Estimates, from a fitted model

# ML-estimated θ_D [kelvin]; ML-estimated incompressibility [GPa]
YbMg<sub>3</sub> 280, 35.3
ZnO<sub>3</sub> 410, 71
LuAgSn4 210, 63
Ti<sub>6</sub>B<sub>5</sub> 830, 200
TiPd<sub>0.04</sub>Nb<sub>1.96</sub>Mo 320, 173
Yb<sub>3</sub>Ag<sub>2</sub>Al<sub>7</sub> 320, 80
LaSi2Rh2 360, 120
Mo<sub>2.82</sub>Sb<sub>7</sub>Ta<sub>0.18</sub> 280, 114
Ce<sub>3</sub>Mg<sub>4</sub>Ge<sub>13</sub> 270, 67
CaNi<sub>2</sub>F<sub>6</sub> [P-31m] 440, 82
SrLaNiS4 290, 60
Cr<sub>3</sub>AlNi<sub>2</sub> 460, 164
TiBPt 400, 253
Ga0.9Al0.1S 260, 33.7
Cu0.9Ni0.1 350, 145
Cr<sub>3</sub>In<sub>8</sub>As<sub>9</sub>P<sub>2</sub> 220, 54